Surrogate-model predictions for known or invented materials

crystal	space group	functional	effective hole mass for density of states calculations [mₑ]
CsAgMoS4	P21/m	ML-r2SCAN+rVV10	2.95
Nb2NiOsSn2	I-42d	ML-DFT (r2SCAN)	2.03
Rb2NaAlGa2As2P2	Pm	ML-r2SCAN+rVV10	1.64
RbNaAsH	P3m1	ML-r2SCAN+rVV10	3.57
Mg2GeSiP4	I-4	ML-DFT (r2SCAN)	1.08
NaTcO2F4	P-421m	ML-r2SCAN+rVV10	29.0
P2TeO6	R3	ML-r2SCAN+rVV10	5.7
RbPbPaSe4	Imma	ML-r2SCAN+rVV10	2.33
NpSb2Cl3F3	P-1	ML-r2SCAN+rVV10	3.87
La6SiO11	P-421c	ML-DFT (r2SCAN)	8.7
MnIn2Se3O	P1	ML-DFT (r2SCAN)	2.54
U3P2C5O20	P6422	ML-DFT (r2SCAN)	12.7